Estimates, from a fitted model

Columns: ML-estimated mean atomic volume [Å^3]; ML-estimated bulk modulus [gigapascals]
Sr2SiSe4, 28.0 35.2
triclinic Cd3Cu2P4O14 (P-1), 12.24 75
Ti2Ca6N6H, 14.78 90
Cu3KSr2O6, 14.21 81
CuIn2Se2F, 21.0 46.3
SnIn2Nb2Sr4S13, 23.3 54
Yb3Co4, 17.57 78
BaCrH4, 13.29 31.8
Cd2BaLi2Si2, 22.5 42.2
CsSb2CrS8, 26.4 20.4
FeLaS2O, 18.27 79
NaLiGe2AuF9, 13.52 36.8
Na0.024Li0.276TaS2, 18.57 74
Zn0.2Mn0.8Nd4S8, 22.4 73
Hg6SnP4Br6, 26.9 27.7
Sr0.06Zr0.7Ti0.3Pb0.94O3, 13.92 103
MgIrCe, 21.5 87
WScC5O7, 16.30 42.5
Si13H8N3, 15.55 30.3
Eu4SBr6, 30.4 32.2
HPbW2ClO7, 14.18 55
Fe3RuO7, 10.41 205
ZnGe6H6Ru2Cl6O9, 16.74 20.2
Cr2Na3SbO6, 11.44 102